Machine-learning estimates, not calculations

According to ML-HSE06, Na substituting for Zr in the first coordination shell of one Al atom in place of a host Hf atom in Hf0.5Zr0.5O2 in hafnia's polar orthorhombic form, with Hf and Zr in alternate (001) planes has a binding energy of the neutral pair of 1.4 eV. At the ML-estimated HSE06 level, Cl replacing a C atom paired with O at a C site in 4H-SiC (P63mc) (remark: shallow levels aren't counted) shows a location of ε(+1/0) above the valence band edge of 2.56 eV. According to ML-predicted HSE06, the Cl_O-In_Zr complex in m-ZrO2 (remark: shallow levels aren't counted) has a E_C − ε(0/-1) of 0.27 eV. According to ML-r2SCAN, Fe migration by the interstitial mechanism in HfO2 (P21/c) (monoclinic, charge 0) has a migration energy of 2.28 eV. At the surrogate HSE06 level, migration of interstitial P in MoS2 (P63/mmc) (bulk 2H, charge +1) shows a migration barrier of 0.9 eV. According to surrogate HSE06, one Cu atom in an interstitial position and substitutional C on the O site side by side in alpha-Al2O3 (R-3c) (remark: shallow levels aren't counted) has a E(+3/+1) − E_VBM of 2.27 eV. At the ML-predicted HSE06 level, interstitial Co next to interstitial Cu in β-Ga2O3 shows a neutral binding energy of 0.9 eV. At the ML-predicted HSE06 level, the F_O-Cu_i complex in α-quartz SiO2 shows a binding energy when E_F lies at the conduction band's bottom of 0.07 eV. According to ML-predicted HSE06, a Zr_Zn substitution beside a phosphorus atom occupying a tellurium site in zinc-blende ZnTe has a neutral complex dissociation energy of 1.81 eV. At the estimated HSE06 level, As on N's site next to a vacancy of Al in wurtzite AlN (remark: shallow levels aren't counted) shows a -1/-2 level relative to the VBM of 3.56 eV. At the ML-predicted HSE06 level, the Na_Ga substitutional defect with a single C interstitial as its nearest neighbour in wurtzite GaN shows a binding energy with the Fermi level at the conduction band's bottom of 0.58 eV. According to ML-HSE06, Zn substituting for Ge and S on the Ge sublattice on neighbouring sites in diamond-cubic Ge (Fd-3m) has a binding energy of the 0 complex of 1.73 eV. At the ML-predicted r2SCAN level, the Ti interstitial [+1] in ZnSe (zinc-blende) shows a diffusion barrier of 1.32 eV. According to estimated HSE06, substitutional Te on the S sublattice next to a H atom at an interstitial site in zinc-blende ZnS (F-43m) has a binding energy (positive if they attract) (Te_S(0) + H_i(-1) → Te_S–H_i(-1)) of 0.27 eV. At the ML-estimated r2SCAN level, Mn atom at an interstitial site carrying total charge +2 in silicon shows a migration barrier of 0.84 eV. According to estimated HSE06, a nearest-neighbor pair of an extra, interstitial Ni atom and C on the O site in tetragonal SrTiO3 (remark: shallow levels aren't counted) has a E_C − ε(+6/+5) of 1.58 eV. According to surrogate HSE06, Cu on Ga's site next to La on Ga's site in zinc-blende GaAs (F-43m) has a binding energy (positive if they attract) (Cu_Ga(-1) + La_Ga(0) → Cu_Ga–La_Ga(-1)) of 0.18 eV. According to ML-estimated HSE06, the Mn_Zn–V_Zn complex with charge -1 in ZnO (P63mc) (wurtzite) has a rate-limiting migration barrier of 1.22 eV. At the ML-predicted HSE06 level, Li on Ga's site next to interstitial Fe in crystalline InGaZnO4, with Ga and Zn ordered in rows shows a stabilization energy of the pair in Li_Ga(-2) + Fe_i(+1) → Li_Ga–Fe_i(-1) of 1.53 eV. At the estimated HSE06 level, an interstitial Cl atom immediately neighbouring interstitial H in ceria (CeO2) (Fm-3m) (remark: shallow levels aren't counted) shows a +1/0 level relative to the VBM of 2.51 eV. According to estimated HSE06, B on In's site next to Sr on In's site in In0.5Ga0.5As, with In and Ga in alternate (001) planes (the real alloy is mostly random) has a binding energy (positive if they attract) (B_In(0) + Sr_In(-1) → B_In–Sr_In(-1)) of 0.29 eV. According to ML-HSE06, the Ga_B-Ga_N pair in bulk hexagonal BN (remark: shallow levels aren't counted) has a 0/-1 level relative to the VBM of 3.85 eV. At the ML-predicted r2SCAN level, migration of interstitial Sn in CaF2 (Fm-3m) (fluorite-type, charge +2) shows a migration enthalpy of 1.68 eV. At the ML-estimated r2SCAN level, In migration by the interstitial mechanism in WSe2 (P63/mmc) (bulk 2H, charge +1) shows a rate-limiting migration barrier of 1.56 eV. According to ML-predicted HSE06, Cu at an interstitial site as a nearest neighbour of La occupying one Ga site in zinc-blende GaP has a binding energy at E_F = mid-gap of 0.25 eV. According to ML-HSE06, the C_W substitutional defect adjacent to a single C atom replacing S in bulk 2H-WS2 (remark: shallow levels aren't counted) has a (0/-1) level measured from the valence band maximum of 0.44 eV. According to surrogate HSE06, a complex of Ag substituting for Sc and Ga substituting for Sc in cubic Sc2O3 (Ia-3) has a binding energy (positive if they attract) (Ag_Sc(-1) + Ga_Sc(0) → Ag_Sc–Ga_Sc(-1)) of 0.29 eV. At the estimated HSE06 level, S on the C sublattice as a nearest neighbour of the Co interstitial in C (Fd-3m) (remark: shallow levels aren't counted) shows a position of the +3/+2 level above the VBM of 0.64 eV. At the ML-HSE06 level, the As_Ge-C_Ge complex in rutile GeO2 (P42/mnm) shows a binding energy (positive if they attract) (As_Ge(-1) + C_Ge(0) → As_Ge–C_Ge(-1)) of 0.94 eV. According to estimated HSE, vanadium in an interstitial position adjacent to a vacancy on the oxygen sublattice in anatase titania has a pair binding energy (energy released on pairing) for neutral pair from neutral constituents of 0.34 eV. According to estimated HSE06, Cr at an interstitial site next to N at an interstitial site in zinc-blende InP has a charge-conserving binding energy for Cr_i(+1) + N_i(0) → Cr_i–N_i(+1) of 1.33 eV. At the ML-predicted HSE06 level, a single Ca atom replacing Mg and the Mg vacancy side by side in MgO (Fm-3m) shows a binding energy (positive if they attract) (between neutral defects) of 0.65 eV.